Estimates, from a fitted model

For each compound: ML-estimated elastic constant c12 [GPa]; ML-estimated thermal conductivity [W m⁻¹ K⁻¹]
NdAlS3 | 54 1.41
RuCu2Al | 151 54
Nb3.5Al0.5 | 124 11.7
TbLiSe2 | 26.2 2.05
Nb2ZnPb3O9 | 83 1.23
Ta0.005Nb0.244Co1.944Mo0.807 | 181 17.0
GaSr3H3I6 | 12.2 0.66
ZnRb6O4 | 19.3 1.01
V0.4Cr0.6Si2 | 61 11.5
Ba0.94Sr0.06ClF | 26.9 1.70
Fe2.925Ca0.081Mg0.0552Mn0.0138Al1.9Si3O12 | 111 4.33
MoN2 [R-3m] | 192 55
TiNiB4Mo10As3 | 172 12.2
cubic Ti0.12V0.88 [Im-3m, #229] | 118 20.2
Co0.97Sn0.03 | 157 82
Zn0.22Ni0.74Pt0.99Mn0.05 | 165 52
ZnMnP3 | 54 4.46
Zr1.03Se1.85Te0.15 | 23.1 3.34
rhombohedral Pt0.87Mn0.13O [R-3m, #166] | 166 14.3
Bi2Zn3Ba2F16 | 41.4 0.81
Ag4MgF6 | 58 0.91
ZnAl2Ca2N4 | 84 4.03
Sn7Ti6Zr | 73 3.71
Hf2.58Sn1.42 | 109 8.0